* monoclinic Zr4Te3Se3 (P2_1/m), neutral V_Se, selenium-rich environment: ML-r2SCAN meta-GGA formation energy 3.91 eV